compound, symmetry, functional, refractive index
SrAsF7, P2_1/m, ML-r2SCAN meta-GGA, 1.468
BeBi2O4, I4_1, ML-r2SCAN meta-GGA, 2.33